Surrogate-model predictions for possibly hypothetical materials (not calculations).

With ML-r²SCAN with HSE06 band edges, we obtain for the InBi/Si (001) contact (remark: this method failed a lab check) an electron injection barrier of 0.61 eV.